1. β-Al0.75Ga1.25O3/β-AlGaO3 on β-AlIn0.25Ga0.75O3(001): an ML model of a dielectric-dependent hybrid with spin–orbit coupling (remark: this method failed a lab check) electron barrier from the first layer into the second 0.3 eV
2. trigonal La$_3$Zn$_2$Al [P$\bar{3}$m1, #164]: ML-r²SCAN energy of formation -0.3 eV per atom
3. rhombohedral CsGaGeAs$_2$ (10$\bar{1}$4) [R3m, #160]: ML-r2SCAN+rVV10 surface energy 0.5 J/m²
4. Cu(100) contact to single-layer SnS: ML-r2SCAN+rVV10 unrelaxed work of separation 1.1 J/m²
5. PbTiO3/La0.5Bi0.5Al0.25Sc0.75O3 on SrSnO3(001): an ML model of a dielectric-dependent hybrid with spin–orbit coupling (remark: this method failed a lab check) electron barrier from the first layer into the second 1.0 eV
6. amorphous W$_{74}$Si$_7$B$_{19}$: ML-r²SCAN (remark: a learned potential made the glass) density 16.4 g/cm³
7. SrAl12O19 [P63/mmc], (10-10) surface: ML-r2SCAN+rVV10 ionization potential 5.7 eV
8. amorphous SiO2/HfO2 with an oxide layer of 75% Ta and 25% V: ML-r²SCAN (remark: a learned potential made the glass; this method failed a lab check; the HfO2 is largely crystalline) threshold shift -0.29 V
9. NiAl(110)/ZnO(11$\bar{2}$0) (wurtzite structure) interface: ML-r2SCAN+rVV10 with HSE06 band edges electron barrier -0.1 eV
10. monoclinic Zr$_7$SnO$_{16}$ [P2$_1$/m, #11]: ML-r²SCAN energy of formation -3.5 eV per atom
11. rhombohedral Ba$_3$As$_2$O$_8$(0001)/tetragonal Ga$_2$AsP(001) [zincblende (100)] heterojunction: ML-r2SCAN+rVV10 with HSE06 band edges valence offset (film less substrate) -3.7 eV
12. triclinic K$_{12}$BaY$_{13}$BiS$_{25}$ [P1, #1], Bi monovacancy, in the growth that favours it most: ML-r2SCAN+rVV10 with HSE06 band edges (remark: further charges may be stable) formation energy with Fermi level in mid gap 0.3 eV